Surrogate-model predictions

{"compound": "4H-SiC", "system": "Mg substituting for Si in the first coordination shell of Pd at a site normally held by Si", "method": "ML-estimated HSE06", "binding energy (positive if they attract) (Fermi level at the valence band's top) [eV]": 0.17}